Estimates for ideal, clean interfaces

Compound & Theory & Remark & Work of separation [J/m²] \\
\hline
tetragonal NbPd3(112) on fcc Cu(100) & surrogate r²SCAN+rVV10 & - & 3.49 \\
rhombohedral Ni3C(10-14) on rock-salt NaI(100) & surrogate r²SCAN+rVV10 & this method failed a lab check: work of separation & 0.94 \\
monoclinic TaSe3(10-1) on hexagonal NiAs(10-11) & surrogate r²SCAN+rVV10 & - & 0.8 \\
rhombohedral NaBiO3(0001) on tetragonal CdAs2(100) & surrogate r²SCAN+rVV10 & - & 0.85 \\
fcc Ag(111) on tetragonal RbAlF4(001) & surrogate r²SCAN+rVV10 & this method failed a lab check: work of separation & 0.16 \\
orthorhombic Ag2SeO4(001) on orthorhombic RuP2(001) & surrogate r²SCAN+rVV10 & - & 1.88 \\
hexagonal LaBr3(10-10) on trigonal ZrSe2(0001) & surrogate r²SCAN+rVV10 & - & 0.18 \\
orthorhombic Ir2Si(001) on orthorhombic YGe3(001) & surrogate r²SCAN+rVV10 & - & 3.09 \\
AuCu3-type TmIn3(110) on hexagonal Nd(0001) & surrogate r²SCAN+rVV10 & - & 2.04 \\
tetragonal Sn(101) on tetragonal Cu2CdSnS4(103) & surrogate r²SCAN+rVV10 & this method failed a lab check: work of separation & 0.92 \\
fcc Ag(111) on cubic TbHg(100) & surrogate r²SCAN+rVV10 & - & 2.28 \\
orthorhombic W2C(010) on tetragonal MnIr(112) & surrogate r²SCAN+rVV10 & - & 4.49 \\
cubic TiC(100) on orthorhombic GaO2H(100) & surrogate r²SCAN+rVV10 & this method failed a lab check: work of separation & 0.88 \\
α-Ti3SiC2(10-12) on bcc Mo(110) & surrogate r²SCAN+rVV10 & - & 4.62 \\
orthorhombic Cu3Sn(100) on monoclinic MoO2(10-1) & surrogate r²SCAN+rVV10 & - & 1.14 \\
I41/amd ScVO4(100) on I41/amd TbPO4(110) & surrogate r²SCAN+rVV10 & - & 0.98 \\
cubic ThN(100) on tetragonal Y2BiO2(001) & surrogate r²SCAN+rVV10 & - & 1.75 \\
I4/mcm CuAl2(211) on P63/mmc Ru(10-10) & surrogate r²SCAN+rVV10 & - & 4.56 \\
C15 MgCu2(110) on wurtzite CuI(11-20) & surrogate r²SCAN+rVV10 & this method failed a lab check: work of separation & 1.25 \\
tetragonal Hf2Ge(112) on trigonal La2O3(0001) & surrogate r²SCAN+rVV10 & this method failed a lab check: work of separation & 1.77 \\
fcc Rh(100) on tetragonal KInTe2(110) & surrogate r²SCAN+rVV10 & this method failed a lab check: work of separation & 2.15 \\
tetragonal MgH2(100) on tetragonal BaHfN2(001) & surrogate r²SCAN+rVV10 & - & 0.59 \\
cubic LuNiSb(110) on orthorhombic Ag2SiO3(011) & surrogate r²SCAN+rVV10 & - & 2.4 \\
tetragonal Y2BiO2(103) on orthorhombic CrSBr(001) & surrogate r²SCAN+rVV10 & this method failed a lab check: work of separation & 0.4 \\
Imm2 Cu2GeTe3(101) on P63/mmc Ta3AlC2(0001) & surrogate r²SCAN+rVV10 & - & 2.79 \\
Immm V3B4(001) on R-3 BaSnF6(11-20) & surrogate r²SCAN+rVV10 & this method failed a lab check: work of separation & 1.74 \\
Fdd2 Y3Ge5(001) on P21/m ZrSe3(001) & surrogate r²SCAN+rVV10 & this method failed a lab check: work of separation & 0.44 \\
tetragonal Ir3Si(101) on hexagonal NbSi2(10-11) & surrogate r²SCAN+rVV10 & - & 4.4 \\
A15 Nb3Te(110) on CsCl-type TbZn(100) & surrogate r²SCAN+rVV10 & - & 3.46 \\
Pnma Ir2Si(010) on Pm-3m Ba3SnO(100) & surrogate r²SCAN+rVV10 & - & 2.07 \\
cubic TiRu(111) on bcc Nb(110) & surrogate r²SCAN+rVV10 & - & 4.62 \\
Pnma Ni2Si(100) on R-3m Y2C(0001) & surrogate r²SCAN+rVV10 & - & 3.22 \\